Crystal; Theory; Remark; Effective metal work function [eV]
largely disordered BaTa gate electrode on amorphous Al2O3, interfacial oxygen 7 nm⁻²; ML-DFT-r2SCAN; "a learned potential made the glass; this method failed a lab check"; 2.9
crystalline Ti3AlN4 gate electrode on amorphous Al2O3; ML-DFT-r2SCAN; "a learned potential made the glass; this method failed a lab check"; 3.3
Y3Si gate electrode on amorphous Al2O3; ML-DFT-r2SCAN; "a learned potential made the glass; this method failed a lab check"; 3.4
Ir3Zn on amorphous HfO2; ML-DFT-r2SCAN; "a learned potential made the glass; this method failed a lab check"; 4.4
CoHf on amorphous HfO2 with 7 O/nm² between them; ML-DFT-r2SCAN; "a learned potential made the glass; this method failed a lab check"; 3.8
largely disordered LaRu gate electrode on amorphous HfSiO4, interfacial oxygen 2 nm⁻²; ML-DFT-r2SCAN; "a learned potential made the glass; this method failed a lab check"; 3.6
crystalline WZn gate electrode on amorphous HfO2, interfacial oxygen 4.5 nm⁻²; ML-DFT-r2SCAN; "a learned potential made the glass; this method failed a lab check"; 4.5
MgZr on amorphous Al2O3; ML-DFT-r2SCAN; "a learned potential made the glass; this method failed a lab check"; 3.4
crystalline Hf3VN4 gate electrode on amorphous SiO2; ML-DFT-r2SCAN; "a learned potential made the glass; this method failed a lab check"; 4.7
largely disordered SrZn gate electrode on amorphous Al2O3; ML-DFT-r2SCAN; "a learned potential made the glass; this method failed a lab check"; 3.2
LaSi gate electrode on amorphous Al2O3, interfacial oxygen 4.5 nm⁻²; ML-DFT-r2SCAN; "a learned potential made the glass; this method failed a lab check"; 3.3
crystalline PdRu gate electrode on amorphous HfO2, interfacial oxygen 4.5 nm⁻²; ML-DFT-r2SCAN; "a learned potential made the glass; this method failed a lab check"; 5.5
MnMo on amorphous SiO2; ML-DFT-r2SCAN; "a learned potential made the glass; this method failed a lab check"; 4.1
crystalline Cu3Ni gate electrode on amorphous ZrO2, interfacial oxygen 7 nm⁻²; ML-DFT-r2SCAN; "a learned potential made the glass; this method failed a lab check"; 5.7
Ga3Tl gate electrode on amorphous HfO2; ML-DFT-r2SCAN; "a learned potential made the glass; this method failed a lab check"; 3.9
Co3In gate electrode on amorphous HfSiO4, interfacial oxygen 4.5 nm⁻²; ML-DFT-r2SCAN; "a learned potential made the glass; this method failed a lab check"; 5.0